Task: estimate the ML-r2SCAN result for Ga8 Ge4 Hf1 Sr7 (C2/m).
Answer: resistivity times mean free path 39.9 ×10⁻¹⁶ Ω m²

Q: What does ML-r2SCAN give for B1 Ta4 Zn1 (P4/nbm)?
A: The resistivity times mean free path is 15.4 ×10⁻¹⁶ Ω m².

Q: What does ML-r²SCAN+rVV10 give for Sr4SbS3 (Pm-3m)?
A: The resistivity times mean free path is 41.8 ×10⁻¹⁶ Ω m².

Q: What does ML-r2SCAN give for In1 Sn2 Zr6 (Immm)?
A: The resistivity times mean free path is 30.9 ×10⁻¹⁶ Ω m².

Q: What does ML-r2SCAN give for Ag2 O1 Sb1 (Amm2)?
A: The resistivity times mean free path is 21.9 ×10⁻¹⁶ Ω m².

Task: estimate the ML-r2SCAN result for Mo1 Sc3 Ta4 W1 Zr1 (Fm-3m).
Answer: resistivity times mean free path 9.4 ×10⁻¹⁶ Ω m²

Q: What does ML-r2SCAN give for Ga3 Pt1 (Pnma)?
A: The resistivity times mean free path is 16.9 ×10⁻¹⁶ Ω m².

Task: estimate the ML-r2SCAN result for Ni2CuInB (P4/mmm).
Answer: resistivity times mean free path 11.4 ×10⁻¹⁶ Ω m²

Task: estimate the ML-r2SCAN result for Ir3Pd2Ga2 (Cmce).
Answer: resistivity times mean free path 13.5 ×10⁻¹⁶ Ω m²

Q: What does ML-r2SCAN give for As3 Co1 Nd2 (P6/mmm)?
A: The resistivity times mean free path is 32.4 ×10⁻¹⁶ Ω m².

Task: estimate the ML-r2SCAN result for Fe1 Ni1 Si2 (Immm).
Answer: resistivity times mean free path 36.1 ×10⁻¹⁶ Ω m²

Task: estimate the ML-r2SCAN result for Nb14 Pt1 Ta1 (Cmmm).
Answer: resistivity times mean free path 7.7 ×10⁻¹⁶ Ω m²

Task: estimate the ML-r2SCAN result for Mo2Cr3Fe (R-3m).
Answer: resistivity times mean free path 11.7 ×10⁻¹⁶ Ω m²

Task: estimate the ML-r2SCAN result for Al1 Co3 Fe2 Mg2 Sn2 (Pmm2).
Answer: resistivity times mean free path 24.3 ×10⁻¹⁶ Ω m²

Task: estimate the ML-r2SCAN result for Mg5Ta2Al2 (C2/m).
Answer: resistivity times mean free path 22.0 ×10⁻¹⁶ Ω m²

Task: estimate the ML-r²SCAN+rVV10 result for Ag3 Ir1 Rh3 Ta1 (P4/mbm).
Answer: resistivity times mean free path 13.7 ×10⁻¹⁶ Ω m²